Estimates, from a fitted model

# ML-estimated bulk modulus B [GPa]; ML-estimated enthalpy of formation [eV/atom]; ML-estimated fusion temperature [kelvin]
H2PdO2, 60 -0.84 829
Sr₂ErSO₆, 111 -2.99 1906
LiNiCu, 88 -0.05 992
Al$_{0.4}$Fe$_{0.6}$O$_{2}$H, 154 -1.89 1247
AuLaSi$_{2}$, 106 -0.69 1670
AgCr$_{4}$O$_{8}$Sm, 182 -2.42 2054
Cr$_{3}$O, 171 -0.78 1767
As$_{4}$EuFe$_{4}$Na (#123), 56 -0.48 1339
Be$_{4}$H$_{2}$O$_{9}$Sn$_{2}$, 122 -2.30 1547
Ge$_{4}$O$_{11}$Y$_{2}$, 157 -2.61 1758
K$_{1.3}$Na$_{0.7}$MgC$_{2}$O$_{6}$, 56 -2.14 1030
Li2CuCl4, 25.9 -1.55 648
Cd0.99Fe0.01O, 150 -1.33 1576
Nd$_{0.6}$Ba$_{0.4}$MnO$_{3}$ (#62), 141 -2.79 1962
CuH$_{2}$, 60 0.13 599
Ni$_{2}$Mn$_{0.66}$In$_{1.34}$, 122 -0.24 1232
Co$_{0.4715}$Fe$_{0.4715}$O, 169 -1.44 1851
Ni$_{2}$O$_{4}$Zr, 182 -2.30 2198
O$_{6}$PtSr$_{2}$Zn, 150 -1.93 1644
MnCuP$_{0.24}$As$_{0.76}$, 82 -0.24 1239
Al$_{4}$AuMg$_{3}$Sr$_{2}$, 52 -0.32 1129
Mn$_{4}$Se$_{9}$Ta$_{2}$, 41.9 -0.85 1412
HoO$_{4}$, 90 -1.97 1216
LaSn$_{2}$, 55 -0.72 1461